Estimates, from a fitted model

Among its properties, CaZnSi has an ML-estimated nanoindentation hardness of 14.5 GPa.

Among its properties, Zr₃SiGe₂ has an ML-estimated nanoindentation hardness of 8.8 GPa.

Among its properties, Bi₀.₈Sb₁.₂Ag has an ML-estimated nanoindentation hardness of 2.15 GPa.

Among its properties, MgNb₆Ge₆ has an ML-estimated nanoindentation hardness of 13.1 GPa.

Among its properties, Bi₀.₇₆Sb₁.₂₄Pt has an ML-estimated nanoindentation hardness of 2.99 GPa.